Estimates, from a fitted model

# ML-estimated work function [eV]; ML-estimated bulk modulus [GPa]; ML-estimated Debye temperature [K]; ML-estimated volume per atom [Å³ per atom]
Re0.92Ni0.08 5.12 364 408 14.42
Cl1 O2 Rb1 4.32 18.7 187 19.89
N0.7C0.3 5.39 12.0 285 12.53
InSbTeO2 4.67 53 217 19.82
Ga3BiS3 4.82 40.8 226 23.2
K2 O3 Pr1 3.28 55 307 18.63
Li1 Nb1 O8 Sn1 Tl2 5.43 119 348 12.55
La1 Se3 4.77 47.1 216 26.0
Cu1 Ge1 Pt1 4.75 160 247 14.20
CsAuCl4 5.31 12.1 111 31.0
H5 Mo4 O16 5.74 27.7 308 12.04
cubic Zr0.9W0.1C (Fm-3m) 3.90 233 669 12.82
Cu3 Te3 Yb1 4.43 51 177 23.1
NbK0.1Cu2.9Se4 4.92 34.5 227 22.8
La1.52Sr1.48Mn2O7 3.91 136 453 12.74
In4 O13 W2 Zn1 5.18 170 396 11.80
Bi1 Ir2 4.54 194 200 17.66
Cl4 Er1 K1 4.43 18.9 178 29.5
TlBi0.27Sb0.73Te2 4.77 35.5 162 32.9
cubic La0.9Cr0.1B5.86 (Pm-3m) 2.85 179 762 10.11
S5 V1 4.79 17.2 221 21.1
Sn0.95Ge0.05 (Fm-3m) 4.37 50.1 190 27.9
orthorhombic As1 Cu1 O2 (Pnma) 5.41 45.0 308 13.57
Ba1 Cu1 Sc1 Se3 4.06 53 246 23.9